All results below come from a machine-learned surrogate that estimates what the named method would give; none is a calculation or measurement. Some random noise has been added.

Going by ML-predicted HSE06, the trapping energy (energy released when the neutral cluster binds one more neutral interstitial) for Ge containing an interstitial platinum atom attached to the SeV complex should be 3.5 eV.
If ML-predicted r2SCAN is used for the Hf(0001)/FeSi-type CoSi(001) interface after the addition of 1.0e15 boron atoms per square centimetre (remark: not checked against measurements), the resulting relaxed separation work is 3.0 J/m2.
The ML-predicted HSE06 value of the binding energy (positive if they attract) (between neutral defects) for a nearest-neighbor Hf_{i}–Ni_{i} pair in Si (elemental silicon) is 1.22 eV.
The binding energy (neutral defects, positive if bound) that ML-predicted HSE06 assigns to silver at an interstitial site next to silver at an interstitial site in baddeleyite (ZrO2) is 0.4 eV.
In the case of Cr(110) deposited over zirconium at a dose of 6.6e14 cm^-2 on rock salt-type TiN(110) (remark: not checked against measurements), the relaxed work of separation (cost per unit area of detaching the film, with the impurity on the more favourable face) from ML-predicted r2SCAN is 3.3 J/m2.
For the Au–Ni complex (Au_i–Ni_Si) in diamond cubic Si, we find the ML-predicted HSE06 pair binding energy (energy released on pairing) for neutral pair from neutral constituents to be about 2.4 eV.
In this work, the complex binding energy (neutral pair from neutral constituents, > 0 is attractive) for an interstitial Zr atom complexed with a W dopant on a Si site in zinc-blende Si$_{0.5}$Ge$_{0.5}$ (compositionally ordered alloy) at the ML-predicted HSE06 level is 2.0 eV.
[ML-predicted HSE06] The binding energy (isolated defects minus complex) for neutral defects for substitutional Hf complexed with a Pd interstitial in α-Ge is 0.9 eV.
Here the work of adhesion (energy per area to part the interface into relaxed surfaces, leaving the impurity where the energy is lower) for B-terminated aluminium diboride-type NbB2(0001) covered first with 6.0 atoms of magnesium per square nanometre and then with Pb(001) (remark: this method has passed no lab check, and failed one on pairs that react) is given by ML-predicted r²SCAN+rVV10 as about 1.6 J/m2.
At the ML-predicted r2SCAN level, the relaxed work of separation (cost per unit area of detaching the film, with the impurity on the more favourable face) for a layer of Y(0001) on a substrate of β-YF3-type YF3(010) with nitrogen at 11.7 atoms per nm² sandwiched between them (remark: not checked against measurements) is about 1.5 J/m2.
Going by ML-predicted HSE06, the binding energy (positive if they attract) (between neutral defects) for La on Sn's site next to interstitial Co in rutile SnO2 (P42/mnm) should be about 3.54 eV.
With exchange and correlation described by ML-predicted r²SCAN+rVV10, the separation energy per unit area (after relaxation, impurity kept on the side that minimizes the energy) for an interface holding chlorine at an areal density of 10.6 nm^-2 between Sn(100) and Ga2O3(100) (β-gallia type) (remark: this method failed a lab check: a work of adhesion's change between two substrates) is about 0.3 J/m2.
Q: What is the ML-predicted r2SCAN segregation energy per atom (most stable interface position minus a position inside the semiconductor) for an extra vanadium atom between lattice sites at the NbGe2/SiGe(110) interface (remark: an idealized interface)? A: about -2.3 eV.
Using ML-predicted HSE06, we find that the binding energy for neutral pair from neutral constituents (> 0 is attractive) for a defect pair of a Ge substitutional on Ga and an As vacancy defect in CuAu-I ordered InGaAs$_2$ (P$\bar{4}$m2, an ordered alloy) is 0.74 eV.
In the case of In incorporated on the Si sublattice adjacent to interstitial Cu in zinc blende SiGe (F4̄3m, an ordered alloy), the pair binding energy (positive means attraction) for neutral pair from neutral constituents from ML-predicted HSE06 is 1.2 eV.
